Learned estimates of DFT results for known or invented materials:

[ML-r2SCAN+rVV10] Al₂(OF)Cl (P2₁/m): electron band mass = 0.76 m_0
[ML-r2SCAN+rVV10] BiGaSe (Pnma): electron band mass = 0.189 m_0
[ML-r2SCAN+U] SrCdB₂O₅ (C2/c): electron band mass = 0.51 m_0
[ML-r2SCAN+rVV10] Al13SbP10S3 (P3): electron band mass = 0.47 m_0
[ML-r2SCAN+U] LiFe₂₁O₃₂ (C2): electron band mass = 4.0 m_0
[ML-r²SCAN] ScGaAl₂O₆ (Cm): electron band mass = 0.47 m_0
[ML-r2SCAN+rVV10] C10H11I2As3Pd (P-1): electron band mass = 2.69 m_0
[ML-r2SCAN+rVV10] Ti(IO₃)₂F₂ (P2₁): electron band mass = 2.31 m_0
[ML-r2SCAN+rVV10] Ca₂LuZn₇GaO₁₂ (I4₁/amd): electron band mass = 0.32 m_0
[ML-r2SCAN+rVV10] Ca6Mg9Mn5Te20 (R3m): electron band mass = 1.38 m_0
[ML-HSE06 with spin-orbit coupling where it matters, over all directions] Cs₂ScPu₃O₁₂ (R3̄m): electron band mass = 3.3 m_0
[ML-r2SCAN+U+rVV10] AgAlSnF6 (P1): electron band mass = 1.01 m_0